In place of calculations or measurements, all entries below give a machine-learned model's estimate of what the named method would yield. Some random noise has been added.

If you need the segregation energy (dopant energy at the best interface site minus that inside the semiconductor) for N at an interstitial site in the interfacial region of PtSn/Si(111) (remark: an idealized interface), estimated DFT-r2SCAN gives about -0.8 eV.
We consider C substituting for Si at the junction of NbGe2 and SiGe(110) (remark: an idealized interface), for which the estimated DFT-r2SCAN dopant segregation energy is -0.7 eV.
Going by estimated DFT-r2SCAN, the interfacial segregation energy (energy at the preferred interface site, taking the semiconductor interior as zero) for an extra Ni atom between lattice sites in the interfacial region of LaGe/Ge(110) (remark: an idealized interface) should be about -1.4 eV.
Note on one Al atom in an interstitial position at an interface site in the PdGa5/Si(001) stack (remark: an idealized interface): interfacial dopant segregation energy with estimated DFT-r2SCAN is -2.2 eV.
For a system consisting of YGa (relaxed from COD 2310244) on Si(111) with interstitial Ta at the interface (remark: an idealized interface), the estimated DFT-r2SCAN dopant segregation energy is about -3.12 eV.
Here the segregation energy (final minus initial energy as the dopant leaves the semiconductor interior for the best interface site) for interstitial C at the boundary between SiGe(110) and a film of Ir (remark: an idealized interface) is given by estimated DFT-r2SCAN as -3.2 eV.
For the segregation energy (negative when the best interface site is more stable than a site inside the semiconductor) for a single Cu interstitial placed at the ScGe (CrB type)-on-SiGe(110) interface (remark: an idealized interface), the estimated DFT-r2SCAN value is about -1.3 eV.
Estimated DFT-r2SCAN | an extra Cl atom between lattice sites at the plane of contact between Hf (hcp) and Si(001) (remark: an idealized interface) | interfacial segregation energy (energy at the preferred interface site, taking the semiconductor interior as zero) | -1.5 eV
For the dopant segregation energy (positive if the dopant prefers the semiconductor interior to every interface site) for the Te-on-Si substitution at the Si(001) face beneath a layer of Ti2N (remark: an idealized interface), the estimated DFT-r2SCAN value is -1.9 eV.
Our estimated DFT-r2SCAN estimate of the segregation energy per dopant atom for a single S interstitial at the plane of contact between YRh2 and Si(001) (remark: an idealized interface) is -1.3 eV.
Applied to an interface between La and Si(111) containing B at an interstitial site (remark: an idealized interface), estimated DFT-r2SCAN gives the energy of segregation (dopant at the optimal interface site minus dopant in the semiconductor) as -4.61 eV.
For Be on a host lattice site at the junction of Au and Si(110) (remark: an idealized interface), estimated DFT-r2SCAN gives the interfacial segregation energy as -1.1 eV.
